At the ML-HSE06 level, amorphous Ge$_{32}$Si$_{10}$As$_{9}$S$_{49}$ (remark: a learned potential made the glass) shows a predicted E$_{g}$ (without band tails) of 2.27 eV.
According to ML-HSE06, amorphous Al$_{7}$As$_{15}$S$_{78}$ (remark: a learned potential made the glass) has a predicted E$_{g}$ (without band tails) of 2.72 eV.
According to ML-r²SCAN+D3, amorphous As43Sb9Te44Se4 (remark: a learned potential made the glass) has a predicted E$_{g}$ (without band tails) of 1.05 eV.
According to ML-HSE06, amorphous Ga$_{11}$Ge$_{11}$Te$_{8}$Se$_{70}$ (remark: a learned potential made the glass) has a predicted E$_{g}$ (without band tails) of 1.91 eV.
At the ML-HSE06 level, amorphous Ge$_{20}$Si$_{12}$As$_{14}$Se$_{19}$S$_{35}$ (remark: a learned potential made the glass) shows a predicted E$_{g}$ (without band tails) of 2.45 eV.
At the ML-r²SCAN+D3 level, amorphous Si21As9S70 (remark: a learned potential made the glass) shows a predicted E$_{g}$ (without band tails) of 2.72 eV.
According to ML-r²SCAN, amorphous Si88Y8Al4 oxide (remark: a learned potential made the glass) has a predicted bandgap energy with band tails included of 5.01 eV.
According to ML-HSE06, amorphous 46.5SiO$_{2}$·37.2SrO·16.3Y$_{2}$O$_{3}$ (remark: a learned potential made the glass) has a predicted bandgap energy with band tails included of 5.32 eV.
According to ML-r²SCAN+D3, amorphous Si$_{15}$Sb$_{20}$Te$_{10}$Se$_{55}$ (remark: a learned potential made the glass) has a predicted E$_{g}$ (without band tails) of 1.73 eV.
According to ML-HSE06, amorphous Si$_{20}$Te$_{20}$Se$_{60}$ (remark: a learned potential made the glass) has a predicted E$_{g}$ (without band tails) of 2.10 eV.
At the ML-HSE06 level, amorphous Si65Ta28Al7 oxide (remark: a learned potential made the glass) shows a predicted bandgap energy with band tails included of 5.09 eV.
According to ML-r²SCAN, amorphous As74Y13La10Ti3 oxide (remark: a learned potential made the glass) has a predicted bandgap energy with band tails included of 3.44 eV.
According to ML-r²SCAN+D3, amorphous Ge$_{21}$As$_{18}$Te$_{49}$Se$_{12}$ (remark: a learned potential made the glass) has a predicted E$_{g}$ (without band tails) of 1.07 eV.
At the ML-r²SCAN+D3 level, amorphous Ga$_{4}$Si$_{16}$Te$_{18}$S$_{62}$ (remark: a learned potential made the glass) shows a predicted E$_{g}$ (without band tails) of 1.59 eV.
At the ML-HSE06 level, amorphous Ga$_{7}$Ge$_{29}$Si$_{10}$Te$_{19}$S$_{35}$ (remark: a learned potential made the glass) shows a predicted E$_{g}$ (without band tails) of 1.94 eV.
According to ML-r²SCAN, amorphous TaO$_{2.317}$N$_{0.122}$ (remark: a learned potential made the glass) has a predicted bandgap energy with band tails included of 3.20 eV.
At the ML-r²SCAN level, amorphous 36.1La$_{2}$O$_{3}$·31.9Al$_{2}$O$_{3}$·16.8TiO$_{2}$·15.1SiO$_{2}$ (remark: a learned potential made the glass) shows a predicted bandgap energy with band tails included of 3.77 eV.
At the ML-r²SCAN+D3 level, amorphous Ge$_{31}$Si$_{38}$Se$_{31}$ (remark: a learned potential made the glass) shows a predicted E$_{g}$ (without band tails) of 1.48 eV.
At the ML-r²SCAN level, amorphous 84.8TiO$_{2}$·10.5SiO$_{2}$·4.7Y$_{2}$O$_{3}$ (remark: a learned potential made the glass) shows a predicted bandgap energy with band tails included of 2.86 eV.
According to ML-r²SCAN, amorphous 63.8SrO·20.2TiO$_{2}$·6.4Sc$_{2}$O$_{3}$·9.6SiO$_{2}$ (remark: a learned potential made the glass) has a predicted bandgap energy with band tails included of 3.55 eV.
At the ML-r²SCAN level, amorphous Si$_{0.52}$Ta$_{0.35}$La$_{0.13}$O$_{1.535}$N$_{0.384}$ (remark: a learned potential made the glass) shows a predicted bandgap energy with band tails included of 2.90 eV.
At the ML-HSE06 level, amorphous Si$_{0.73}$Y$_{0.27}$O$_{0.992}$N$_{0.582}$ (remark: a learned potential made the glass) shows a predicted bandgap energy with band tails included of 4.50 eV.
According to ML-r²SCAN, amorphous 43.8SiO$_{2}$·43.8MgO·12.4Al$_{2}$O$_{3}$ (remark: a learned potential made the glass) has a predicted bandgap energy with band tails included of 4.21 eV.
According to ML-HSE06, amorphous La$_{0.51}$Si$_{0.37}$Ta$_{0.12}$O$_{0.999}$N$_{0.538}$ (remark: a learned potential made the glass) has a predicted bandgap energy with band tails included of 3.91 eV.